# Predictions of a model fitted to DFT (not first-principles results)

a (10$\bar{1}$2)-oriented Ge$_{2}$N$_{3}$H surface in P$\bar{3}$ (from the bulk band edges) was studied in ML-HSE06, where its ionization energy equals 7.46 eV.

Within ML-r2SCAN+rVV10, C$_{14}$H$_{14}$O$_{2}$Se in P$\bar{1}$ is found to have a mean electron effective mass of 5.4 m_e.

Within ML-r2SCAN, a (10$\bar{1}$0)-oriented BaLaCu$_{4}$ surface in P6/mmm is found to have an adsorption energy of F by r2SCAN of -2.73 eV.

ScIn3 on c-BN(001) was studied in ML-r2SCAN, where its interface energy equals 3.24 J/m².

Pb$_{3}$Bi$_{2}$Po$_{2}$S$_{4}$ in R$\bar{3}$m was studied in ML-HSE06, where its predicted band gap equals 0.60 eV.

non-crystalline Ga$_{26}$Si$_{8}$Sb$_{22}$Se$_{31}$S$_{13}$ was studied in an ML model of a learned potential, where its density equals 4.58 g/cm³.

The Ag interstitial in Cu$_{10}$Zn$_{2}$Sb$_{4}$S$_{13}$ in I$\bar{4}$2m was studied in an ML model of the study of a defect (r2SCAN, against HSE06's band edges) (remark: further charges may be stable), where its defect's formation energy in mid-gap, under the growth that favours it equals 1.53 eV.

Ni(001)/NaTaO$_{3}$(010) was studied in ML-r2SCAN+rVV10 with HSE06 band edges, where its electron barrier equals 0.43 eV.

Sb(0001)/1L ZrS$_{3}$ was studied in ML-r2SCAN+rVV10 with HSE06 band edges (remark: this method failed a lab check), where its electron barrier equals 0.13 eV.

non-crystalline Zr$_{39}$P$_{61}$ was studied in ML-r2SCAN (remark: a learned potential made the glass), where its formation energy equals -1.00 eV/atom.

Within ML-r2SCAN+rVV10, Ba$_{3}$SrCdSO$_{4}$ in P2/m is found to have a bulk modulus of 73 GPa.

Sr$_{2}$LaGdTi$_{2}$N$_{6}$ in C2 was studied in ML-r2SCAN, where its formation energy equals -1.56 eV/atom.